# Surrogate-model predictions for real and hypothetical materials (not first-principles results)

barium hafnium oxide Ba3Hf2O7 in P21, No. 4 by ML-PBEsol+U (remark: without LO-TO splitting) => maximum zone-center phonon frequency (no LO-TO splitting) 733 cm^-1
MgNb2F12 in P-1, F migration by the vacancy mechanism, charge: -1, path: the easiest by ML-HSE06 on a learned potential's paths => migration energy 0.46 eV
magnesium silicon arsenide (MgSiAs2) in I-42d, No. 122, Te-for-As substitution, at the allowed chemical potentials that minimize its formation energy by ML-r²SCAN with HSE06 band edges (remark: further charges may be stable) => defect formation energy at mid-gap 1.15 eV
amorphous SiO2/HfO2 stack with an oxide layer whose cations are 75% lithium and 25% magnesium by ML-DFT (r2SCAN) (remark: a learned potential made the glass; this method failed a lab check; the HfO2 is largely crystalline) => threshold-voltage change (ΔV_TH) -0.750 V